trigonal Ba3Fe3TaSn2O14 (space group P321, #150); ML-r2SCAN+U and HSE06; high-frequency dielectric constant: 3.76
orthorhombic barium lead fluoride (Ba3PbF10) (space group Cmcm, #63); ML-r2SCAN meta-GGA; high-frequency dielectric constant: 2.48
trigonal lithium yttrium zinc telluride (LiYZn2Te4) (space group P3m1, #156); ML-r2SCAN meta-GGA; ε∞ (r2SCAN): 7.20
triclinic cesium plutonium vanadium chloride (Cs10PuV4Cl27) (space group P-1, #2); ML-r2SCAN+U+rVV10 and HSE06; high-frequency dielectric constant: 2.87
monoclinic Tl4OBr2 (space group P21/m, #11); ML-r2SCAN meta-GGA; ε∞ (r2SCAN): 6.21
monoclinic Mn3Ge7PbSe14 (space group P21/m, #11); ML-r2SCAN meta-GGA; ε∞ (r2SCAN): 12.3
monoclinic BaSr3HfSnO7S (space group C2/m, #12); ML-r2SCAN meta-GGA; high-frequency dielectric constant: 4.05
orthorhombic potassium nickel oxide (KNiO2) (space group Cmcm, #63); ML-r2SCAN meta-GGA; high-frequency dielectric constant: 4.27
triclinic V4Fe3Sb2Pt4O28 (space group P-1, #2); ML-HSE06 hybrid DFT; high-frequency dielectric constant: 5.51
Fe2Si2SbP3 (space group C2); ML-r2SCAN meta-GGA; high-frequency dielectric constant: 20.8
triclinic V2P4S13 (space group P-1, #2); ML-HSE06 hybrid DFT; high-frequency dielectric constant: 4.91
monoclinic BaHfGe2O7 (space group C2, #5); ML-r2SCANh; high-frequency dielectric constant: 3.35
orthorhombic magnesium hafnium oxide (Mg4Hf3O10) (space group Cmce, #64); ML-HSE06 hybrid DFT; high-frequency dielectric constant: 3.32
triclinic Ba3Ge3Bi4Te9S10 (space group P-1, #2); ML-r2SCAN and r2SCAN+rVV10; high-frequency dielectric constant: 9.6
orthorhombic sodium ferrate(VI) (space group Cmcm, #63); ML-HSE06 hybrid DFT; high-frequency dielectric constant: 2.99
AgTaSi2O7 (space group P4bm); ML-r2SCAN and HSE06; high-frequency dielectric constant: 3.15
BiYSe3 (space group R3m); ML-HSE06 hybrid DFT; high-frequency dielectric constant: 9.4
BiSnO2F (space group C2/m); ML-HSE06 hybrid DFT; high-frequency dielectric constant: 4.91
tetragonal CdGaBO4 (space group I-4, #82); ML-PBEsol+U; high-frequency dielectric constant: 3.64
tetragonal magnesium zinc oxide (MgZn4O5) (space group I4/m, #87); ML-HSE06 hybrid DFT; high-frequency dielectric constant: 4.04
rhombohedral magnesium titanium nitride (MgTiN2) (space group R32, #155); ML-HSE06 hybrid DFT; high-frequency dielectric constant: 8.9
Pb2InCr3S8 (space group R-3m); ML-HSE06 hybrid DFT; high-frequency dielectric constant: 8.5
orthorhombic Ba2GaBS5 (space group Pnma, #62); ML-r2SCAN and r2SCAN+rVV10; high-frequency dielectric constant: 4.64
trigonal Sb(BO3)(TeO3) (space group P3, #143); ML-HSE06 hybrid DFT; high-frequency dielectric constant: 3.70
rhombohedral cadmium gallium molybdenum oxide (CdGaMoO4) (space group R3m, #160); ML-HSE06 hybrid DFT; high-frequency dielectric constant: 4.61
monoclinic Rb5SbO5 (space group C2, #5); ML-r2SCAN and r2SCAN+rVV10; high-frequency dielectric constant: 2.90
orthorhombic hafnium tin sulfide (HfSnS3) (space group Pnma, #62); ML-HSE06 hybrid DFT; high-frequency dielectric constant: 7.67
triclinic SrFeCoCuAgF12 (space group P-1, #2); ML-HSE06 hybrid DFT; high-frequency dielectric constant: 2.85
orthorhombic Ba2Mg(BO3)2 (space group Ccce, #68); ML-r2SCAN0; high-frequency dielectric constant: 2.94
Ga2SeS2 (space group Immm); ML-r2SCAN and r2SCAN+rVV10; high-frequency dielectric constant: 6.46
CdRh2SSe3 (space group P1); ML-r2SCAN and r2SCAN+rVV10; high-frequency dielectric constant: 15.5
hexagonal Cd3SbO4(AlO3) (space group P63/mmc, #194); ML-r2SCAN meta-GGA; ε∞ (r2SCAN): 4.01